Estimated by a model fitted to DFT

When vanadium incorporated on the carbon sublattice paired with beryllium at an interstitial site in 4H-silicon carbide is calculated with estimated HSE06 hybrid DFT, the complex binding energy (positive means attraction) for p-type limit, E<sub>F</sub> = E<sub>v</sub> is -0.39 eV.
We ran ML-HSE06 on the Li_Al-Mg_Al pair in α-Al2O3 and found that its fixed-charge binding energy for Li_Al(0) + Mg_Al(-1) → Li_Al–Mg_Al(-1) is 0.38 eV.
We ran ML-r2SCAN on Ru_i(+2) in HfO2 in P21/c (monoclinic) and found that its migration enthalpy is 3.7 eV.
We ran surrogate HSE06 on the In_Ga-Ta_Ga pair in α-GaN and found that its fixed-charge binding energy (q = +1) is 0.11 eV.